Machine-learning estimates, not calculations

Within surrogate r2SCAN+rVV10, a ferroelectric orthorhombic ZrO2(100)/BaNiF6(10-10) junction is found to have a separation work of 0.8 J/m^2.
an Ir2Si(001)/Rh2P(111) junction was studied in surrogate r2SCAN+rVV10, where its separation work equals 3 J/m^2.
Within surrogate r2SCAN+rVV10, a Tc(10-10)/PtF4(110) junction (remark: this method failed a lab check: work of separation) is found to have a separation work of 3.7 J/m^2.
a RbCl(100)/Ba2ZnN2(001) junction was studied in surrogate r2SCAN+rVV10, where its separation work equals 0.3 J/m^2.
a Ta2O5(100)/hexagonal CuAlO2(11-20) junction was studied in surrogate r2SCAN+rVV10, where its separation work equals 1.5 J/m^2.
a TaNi3(010)/Zn(0001) junction was studied in surrogate r2SCAN+rVV10, where its separation work equals 3.5 J/m^2.
a CuAu(110)/RuGa2(111) junction was studied in surrogate r2SCAN+rVV10 (remark: this method failed a lab check: work of separation), where its separation work equals 2.6 J/m^2.
an In4Te3(010)/AlSb(110) junction was studied in surrogate r2SCAN+rVV10, where its separation work equals 0.6 J/m^2.
Im-3m K(110) on P-6m2 ZrTe(11-20) was studied in surrogate r2SCAN+rVV10, where its separation work equals 0.6 J/m^2.
Within surrogate r2SCAN+rVV10, a TaRu(110)/Tc(10-10) junction is found to have a separation work of 5.2 J/m^2.
Within surrogate r2SCAN+rVV10, an Al(110)/BaSnO3(110) junction (remark: this method failed a lab check: work of separation) is found to have a separation work of 2.4 J/m^2.
a cubic TaN(100)/Mo3Ge(100) junction was studied in surrogate r2SCAN+rVV10, where its separation work equals 3.4 J/m^2.